ML-r²SCAN+rVV10 gives the Al(100)/single-layer SnS contact a unrelaxed work of separation of 0.50 J/m².
ML-r²SCAN+rVV10 predicts that monolayer HfSe2 on Al(111) has a unrelaxed work of separation of 0.49 J/m².
ML-r²SCAN+rVV10 gives the Mo(100)/single-layer PbI$_2$ contact a unrelaxed work of separation of 2.60 J/m².
ML-r²SCAN+rVV10 gives the W(111)/single-layer PbI$_2$ contact a unrelaxed work of separation of 0.71 J/m².
ML-r²SCAN+rVV10 predicts that the PdTe$_2$/single-layer MoSi$_2$N$_4$ contact has a unrelaxed work of separation of 0.27 J/m².
ML-r²SCAN+rVV10 predicts that monolayer PtTe2 on IrTe2 has a unrelaxed work of separation of 0.53 J/m².
ML-r²SCAN+rVV10 predicts that the Cu(100)/single-layer phosphorene contact has a unrelaxed work of separation of 1.61 J/m².
ML-r²SCAN+rVV10 predicts that the ZrN(100)/single-layer MoTe$_2$ contact has a unrelaxed work of separation of 1.23 J/m².
ML-r²SCAN+rVV10 predicts that the TiTe$_2$/single-layer HfS$_2$ contact has a unrelaxed work of separation of 0.25 J/m².
ML-r²SCAN+rVV10 predicts that the graphite/single-layer BiOCl contact has a unrelaxed work of separation of 0.25 J/m².
ML-r²SCAN+rVV10 predicts that the Fe(110)/single-layer PbI$_2$ contact has a unrelaxed work of separation of 1.32 J/m².
ML-r²SCAN+rVV10 gives monolayer MoSSe (S side down) on TiS2 a unrelaxed work of separation of 0.29 J/m².
ML-r²SCAN+rVV10 predicts that the In(001)/single-layer BiOI contact has a unrelaxed work of separation of 0.30 J/m².
ML-r²SCAN+rVV10 gives monolayer SnS2 on TaSe2 a unrelaxed work of separation of 0.24 J/m².
ML-r²SCAN+rVV10 predicts that the Tl(0001)/single-layer BiOCl contact has a unrelaxed work of separation of 0.33 J/m².
ML-r²SCAN+rVV10 predicts that monolayer SnO on Co(10-10) has a unrelaxed work of separation of 1.62 J/m².